Compound  Theory  Remark  Work of separation [J/m²]
cuprite Cu2O(110) covered by hexagonal V2AlC(0001)  ML-r²SCAN+rVV10  this method failed a lab check  4.2
cubic CuI(110) covered by SnSe(010) [Cmcm]  ML-r²SCAN+rVV10  this method failed a lab check  0.3
cubic ScNiSb(110) covered by orthorhombic InPO4(011)  ML-r²SCAN+rVV10  this method failed a lab check  1.7
Pnma LaBO3(101) on P63mc ZnO(0001)A  ML-r²SCAN+rVV10  this method failed a lab check  1.6
Pm-3m LuMg(100) on Pm-3m Rb3AuO(100)  ML-r²SCAN+rVV10  this method failed a lab check  1.8
rhombohedral IrF3(10-14) covered by face-centered cubic Pt(111)  ML-r²SCAN+rVV10  this method failed a lab check  2.1
orthorhombic SrSi6N8(100) covered by monoclinic Sb2AsS2(20-1)  ML-r²SCAN+rVV10  this method failed a lab check  0.8
tetragonal BaWO4(001) covered by hexagonal TaS2(0001)  ML-r²SCAN+rVV10  this method failed a lab check  0.3